Estimates for ideal, clean interfaces

crystal; functional; remark; work of separation [J/m²]
MgF2 (100) [P42/mnm] covered by Th (111) [Fm-3m]; surrogate r2SCAN+rVV10; this method failed a lab check: work of separation; 0.7
Ag2BaSnS4 (001) [I222] covered by Ti2Se (100) [Pnnm]; surrogate r2SCAN+rVV10; this method failed a lab check: work of separation; 2.2
Ca (001) deposited on SnO (001); surrogate r2SCAN+rVV10; this method failed a lab check: a work of adhesion's change between two substrates; 0.6
BaAg2 (011) [Imma] covered by NbIr (101) [P4/mmm]; surrogate r2SCAN+rVV10; -; 2
R-3 MnTiO3(0001) on R-3m LiRhO2(0001); surrogate r2SCAN+rVV10; -; 1.6
Fm-3m PbSe(110) on F-43m InAs(110); surrogate r2SCAN+rVV10; -; 0.9
Xe (110) [Fm-3m] covered by TiSi2 (001) [Fddd]; surrogate r2SCAN+rVV10; this method failed a lab check: work of separation; 0.2
ScRh3 (100) [Pm-3m] covered by HoS (100) [Fm-3m]; surrogate r2SCAN+rVV10; -; 3.1
PrBr3 (10-11) [P63/m] covered by BaSnO3 (100) [Pm-3m]; surrogate r2SCAN+rVV10; -; 0.7
C (100) [Fd-3m] covered by Nb6C5 (11-1) [C2/m]; surrogate r2SCAN+rVV10; this method failed a lab check: work of separation; 3.7
BiI3 (0001) [R-3] covered by Pd (111) [Fm-3m]; surrogate r2SCAN+rVV10; this method failed a lab check: work of separation; 1
Sb (0001) deposited on Y-terminated YB2 (11−21); surrogate r2SCAN+rVV10; this method has passed no lab check, and failed one on pairs that react; 1.4
Ba2MgWO6 (100) [Fm-3m] covered by BaTiO3 (100) [Amm2]; surrogate r2SCAN+rVV10; -; 3
NiB (111) [Cmcm] covered by YH2 (110) [Fm-3m]; surrogate r2SCAN+rVV10; -; 2.2
R32 Ni3S2(10-11) on P-3m1 SrMg2N2(10-11); surrogate r2SCAN+rVV10; this method failed a lab check: work of separation; 1
I4/mmm Gd2BiO2(101) on P-6m2 WC(10-10); surrogate r2SCAN+rVV10; -; 1.8
Hf3Te2 (001) [I4/mmm] covered by PdCu3 (111) [Pm-3m]; surrogate r2SCAN+rVV10; -; 1
BaO (100) [Fm-3m] covered by RuAl (100) [Pm-3m]; surrogate r2SCAN+rVV10; this method failed a lab check: work of separation; 1.5
Ga2AsP (100) [P-4m2] [zincblende (110)] covered by KZnF3 (100) [Pm-3m]; surrogate r2SCAN+rVV10; -; 0.8
PbI2 (0001) [P63mc] covered by Hf3Al3C5 (0001) [P63/mmc]; surrogate r2SCAN+rVV10; this method failed a lab check: work of separation; 0.6
Pt2Si (101) [I4/mmm] covered by VB2 (10-11) [P6/mmm]; surrogate r2SCAN+rVV10; -; 2.4
YPd3 (110) [Pm-3m] covered by PdTe (10-10) [P63/mmc]; surrogate r2SCAN+rVV10; -; 2.5
Al2O3 (0001) [R-3c] covered by ZrRu (110) [Pm-3m]; surrogate r2SCAN+rVV10; this method failed a lab check: work of separation; 2.1
Y2C (0001) [R-3m] covered by FeAl3Si2 (001) [Pbcn]; surrogate r2SCAN+rVV10; -; 2.7
CuInS2 (101) [I-42d] covered by CoAl (110) [Pm-3m]; surrogate r2SCAN+rVV10; this method failed a lab check: work of separation; 1.7
C2/m Nb6C5(11-1) on Pmmn Cu3Ge(100); surrogate r2SCAN+rVV10; -; 3
TiB (001) [Pnma] covered by Zr3AlN (021) [Cmcm]; surrogate r2SCAN+rVV10; -; 4.5
Ag2O (100) [Pn-3m] covered by V3Si (100) [Pm-3n]; surrogate r2SCAN+rVV10; this method failed a lab check: work of separation; 4.6
Rb2PtC2 (10-10) [P-3m1] covered by HfB12 (100) [Fm-3m]; surrogate r2SCAN+rVV10; this method failed a lab check: work of separation; 0.7
MgCu2 (110) [Fd-3m] covered by NbP (001) [I41md]; surrogate r2SCAN+rVV10; -; 3.9
GaSb (110) [F-43m] covered by Sb (0001) [R-3m]; surrogate r2SCAN+rVV10; this method failed a lab check: work of separation; 0.2
KN3 (100) [I4/mcm] covered by La2O3 (0001) [P-3m1]; surrogate r2SCAN+rVV10; -; 0.7